Estimated by a model fitted to DFT

* copper(111) on top of sodium antimonide (10-10): ML-predicted r²SCAN+rVV10 (remark: this method failed a lab check: work of separation) work of separation 0.97 J/m²
* Cmcm NbB(010) on Pnnm NiSb2(010): ML-predicted r²SCAN+rVV10 work of separation 2.9 J/m²